# Estimates from a network trained on simulations for possibly hypothetical materials (not simulated directly)

[ML-r2SCAN] Ce2Sc4Ru2Ge in I4/mmm, (301) surface: γ_surf = 1.2 J m⁻²
[ML-r²SCAN+rVV10] Bi₂Sn₂O₇ (110) [Fd3̄m] with a Cu₂SiS₃ (010) [Cc] overlayer (remark: this method failed a lab check): W_sep = 0.8 J m⁻²
[ML-HSE06 with spin–orbit coupling] Cd0.1875Mg0.8125S0.5Te0.5/GaP0.125Sb0.875 on In0.6875Al0.3125Sb(001) (remark: this method failed a lab check): conduction band lineup (second layer measured from the first layer) = -0.7 eV
[ML-r2SCAN] Cu₆GeMoO₈ in P6₃mc, No. 186, T = 300 K: lattice contribution to thermal conductivity in the isotopically pure limit = 1.7 W/mK
[ML-HSE06] Mg₃La₂Si₃O₁₂ in Ia3̄d, No. 230, La-on-Si antisite (LaSi) (remark: further charges may be stable): acceptor level (0/−) above E_v = 1.2 eV
[ML-r²SCAN+rVV10] amorphous La32Pb29Bi23Ge16 oxide (remark: a learned potential made the glass): formation energy E_f = -2.2 eV atom⁻¹
[ML-r²SCAN+rVV10 and HSE06] H23C26N5O4F4 in P-1: optical dielectric constant = 2.8
[ML-r2SCAN] Pd₈BP₂ in C2/m, No. 12: Drude plasma energy ħΩ_p = 4.1 eV
[ML-r2SCAN] chromium aluminum phosphide CrAl₃P₄ in Pm, No. 6: bulk modulus = 87 GPa
[ML-r2SCAN] W-Fe-Au compound W₄FeAu₅ in P4/mmm, No. 123: estimated electronic band gap = 0.0 eV
[ML-r²SCAN with hybrid band edges] GaN covered by a-Sn₀.₆Hf₀.₄O₂ (remark: a learned potential made the glass; this method failed a lab check): conduction band offset (insulator relative to the semiconductor) = -0.3 eV
[an ML model of a dielectric-dependent hybrid with spin–orbit coupling] interface of SrZrO₃ with Ba₀.₅Sr₀.₅Zr₀.₂₅Sn₀.₇₅O₃, strained to BaSnO₃ (001) (remark: this method failed a lab check): conduction band lineup (second layer measured from the first layer) = -1.1 eV